Machine-learning estimates, not calculations

## zinc-blende gallium arsenide (space group #216), pair made of a substitutional silicon impurity at the arsenic site and a substitutional fluorine impurity at the arsenic site (Si_As–F_As)
surrogate HSE results
binding energy ((F_As-Si_As)⁺ formed from F_As²⁺ + Si_As⁻, energy released on pairing): 0.65 eV

## molybdenite (molybdenum disulphide) (space group #194), pair made of a substitutional antimony impurity at the molybdenum site and a substitutional carbon impurity at the molybdenum site (Sb_Mo–C_Mo)
surrogate HSE results
binding energy ((C_Mo-Sb_Mo)⁻ formed from C_Mo⁰ + Sb_Mo⁻, energy released on pairing): 0.32 eV

## w-aluminum nitride, pair made of a substitutional zinc impurity at the aluminum site and a substitutional zinc impurity at the aluminum site (Zn_Al–Zn_Al)
surrogate HSE results
binding energy ((Zn_Al-Zn_Al)⁰ formed from Zn_Al⁰ + Zn_Al⁰, energy released on pairing): 0.17 eV

## rhombohedral LAO, pair made of a substitutional arsenic impurity at the oxygen site and a substitutional arsenic impurity at the aluminum site (As_O–As_Al)
ML-HSE results
binding energy (Fermi level at the valence band maximum, energy released on pairing): -2.33 eV